Estimates, from a fitted model

# ML-estimated Debye temperature [kelvin]; ML-estimated melting point T_m [K]; ML-estimated thermal conductivity [W/(m K)]; ML-estimated ΔH_f [eV/atom]; ML-estimated Young's modulus E [GPa]
Er3GeBiSb: 224, 1900, 5.5, -1.01, 96
SiNiC2: 655, 1600, 35.9, 0.06, 238
Fe2Pd2Se4O13: 274, 930, 2.86, -1.06, 55
POsIn: 301, 1600, 10.7, -0.25, 186
CsLiO7P2Zn: 342, 1100, 1.36, -2.53, 55
Er2Hf2O7: 458, 2600, 1.82, -3.85, 242
W0.98Ni0.0095Ag0.0005Fe0.01: 368, 3200, 60, 0.03, 377
PdPbO (P213): 208, 1200, 1.86, -0.79, 80
Sr0.25Eu0.75PdGe3: 247, 1200, 11.4, -0.61, 83
W5Co3: 371, 2200, 18.3, 0.01, 334
Ce7Ir3: 152, 1200, 1.22, -0.62, 49.0
LaBi2: 157, 1400, 11.9, -0.81, 59
Ti2RhS: 362, 1800, 8.7, -1.08, 185
GdPd5 (P6/mmm): 272, 1900, 32.7, -0.50, 150
KZrSi3: 412, 1400, 22.0, -0.41, 116
Er0.9Sc0.1: 188, 1600, 8.8, -0.09, 68
DyFe0.61V1.39: 249, 1300, 3.94, -0.05, 83
In2Ni: 268, 1000, 101, -0.20, 104
Nb0.67Sc0.33: 233, 1900, 17.4, -0.03, 75
Nd2AlGe3 (Pnma): 301, 1400, 5.6, -0.76, 106
Ga2PN: 507, 1700, 27.4, -0.51, 188
CaSn2: 230, 1100, 11.4, -0.51, 56
TiSiO4 (I41/amd): 792, 1800, 8.1, -3.20, 292
SiSbRh: 375, 1500, 12.9, -0.51, 196
WFe7: 432, 1700, 16.5, 0.05, 245
MoGa2: 390, 1500, 14.8, -0.17, 200
BaSiAs3: 245, 1300, 1.21, -0.68, 60
CsCeSN: 216, 1500, 2.15, -1.62, 61
LaAs12Ir4: 326, 1700, 4.58, -0.59, 191
Ce3Re7 (I-43m): 174, 2000, 5.9, -0.17, 116
Te2Pt2Ni: 206, 1200, 15.3, -0.28, 95
HoCr2: 278, 1600, 4.81, 0.05, 91